formula & space group & case & theory & ionization energy [eV] \\
\hline
LiGaN4H8 & #14 & (20-1) face, from the bulk band edges & ML-HSE & 5.85 \\
AgCd4P11 & F-43m & (110) surface, from the bulk band edges & ML-HSE & 5.29 \\
ScLaBaO4 & #107 & (112) face, from the bulk band edges & ML-HSE & 5.27 \\
W11Ga6Te5Se6S17 & #143 & (01-12) face, from the bulk band edges & ML-HSE & 5.15 \\
SrTi5O11 & Pnma & (100) surface, from the bulk band edges & ML-HSE & 7.53 \\
Y3PdAlSe7 & P63 & (10-10) surface, from the bulk band edges & ML-HSE & 6.13 \\
HfSi2O6 & C2/c & (10-1) surface, from the bulk band edges & ML-r²SCAN & 8.36 \\
C14H16Hg2F6N6O8S2 & C2/m & (100) surface, from the bulk band edges & ML-r2SCAN+rVV10 & 6.08 \\
Zn2Si2AsSb3 & #5 & (100) face, from the bulk band edges & ML-HSE & 4.91 \\
Cs2ZnSnTe4 & I-42m & (101) surface, from the bulk band edges & ML-HSE & 4.85 \\
C24H35I2NO5 & P1 & (011) surface, from the bulk band edges & ML-r²SCAN & 5.46 \\
In2S3 & R-3c & (01-12) surface, from the bulk band edges & ML-r²SCAN & 6.38 \\